Predictions of a model fitted to DFT for materials that may not exist (not calculations).

Formula, Space group, Method, Mean linear thermal expansion coefficient at 300 K from r2SCAN [ppm/K]
HfPd2, Pnma, "ML-r2SCAN, quasi-harmonic to first order", 11